{"formula": "Al4Ag3Mo2As2O17", "sg": "Cm", "xc": "ML-r2SCAN meta-GGA", "estimated band gap Eg [eV]": 0.57}
{"formula": "GeTeSe", "sg": "I4₁/acd, tetragonal", "xc": "ML-r2SCAN meta-GGA", "elastic shear modulus [GPa]": 9.3}